Ba3Re on amorphous HfSiO4 with 7 O/nm² between them by ML-r²SCAN (remark: a learned potential made the glass; this method failed a lab check) → EWF 3.54 eV